Estimates for ideal, clean interfaces

We ran ML-r²SCAN+rVV10 on I4̄2d AgAlSe₂(101) covered by I4/mcm TlInSe₂(100) and found that its work of separation is 0.38 J/m².

When C2/c NdB₃O₆(101̄) covered by Fd3̄m ZnAl₂O₄(100) is calculated with ML-r²SCAN+rVV10, the work of separation is 1.83 J/m².

When P2₁3 CoSi(100) covered by Fm3̄m NdS(100) is calculated with ML-r²SCAN+rVV10, the work of separation is 2.01 J/m².

When P4/nmm LaCuOS(001) covered by Fddd TiGe₂(111) is calculated with ML-r²SCAN+rVV10 (remark: this method failed a lab check: work of separation), the work of separation is 1.69 J/m².

When Pnma SrCaSn(100) covered by I4̄2d CuBS₂(101) is calculated with ML-r²SCAN+rVV10, the work of separation is 1.45 J/m².

We ran ML-r²SCAN+rVV10 on P6₃/mmc Pt₂B(0001) covered by Pm3̄m NdHg(111) and found that its work of separation is 3.07 J/m².

When P4̄m2 InGaAs₂(112) [zincblende (110)] covered by F4̄3m CuI(110) is calculated with ML-r²SCAN+rVV10, the work of separation is 0.89 J/m².

We ran ML-r²SCAN+rVV10 on Fm3̄m Na₂Se(110) covered by P4̄m2 AlInP₂(112) [zincblende (110)] and found that its work of separation is 0.58 J/m².

We ran ML-r²SCAN+rVV10 on Pnma PdSi(011) covered by P6₃/mmc Ru(101̄0) and found that its work of separation is 3.87 J/m².

We ran ML-r²SCAN+rVV10 on I4̄2d CuAlTe₂(103) covered by Imma BaPbO₃(110) and found that its work of separation is 1.41 J/m².

When Immm Nb₃B₄(001) covered by Fm3̄m TiN(100) is calculated with ML-r²SCAN+rVV10, the work of separation is 2.45 J/m².

We ran ML-r²SCAN+rVV10 on I4/mmm TiAl₃(112) covered by I4/mcm Hf₂Ge(101) and found that its work of separation is 2.95 J/m².

When NbO(110) with a TiAl(101) overlayer is calculated with ML-r²SCAN+rVV10 (remark: this method has passed no lab check, and failed one on pairs that react), the work of separation is 3.19 J/m².

When WB(112) with an In(101) overlayer is calculated with ML-r²SCAN+rVV10 (remark: this method has passed no lab check, and failed one on pairs that react), the work of separation is 1.87 J/m².

We ran ML-r²SCAN+rVV10 on P3̄m1 MgI₂(0001) covered by Pm3̄n Mo₃Ga(111) (remark: this method failed a lab check: work of separation) and found that its work of separation is 0.78 J/m².

When zinc blende-structured BN(110) with an Ag(001) overlayer is calculated with ML-r²SCAN+rVV10 (remark: this method failed its lab check), the work of separation is 0.97 J/m².